Properties predicted by machine learning for real and hypothetical materials (not first-principles results):

Calculations on K on Ba's site in BaSi6ON8 (space group Imm2) with ML-DD-RSH-CAM (remark: further charges may be stable) yield a transition level above valence band (0/-1) of 1.45 eV.

With ML-vdW-DF-cx, we obtain for monoclinic ThSe<sub>3</sub> (space group P2<sub>1</sub>/m, #11) a predicted band gap of 1.03 eV.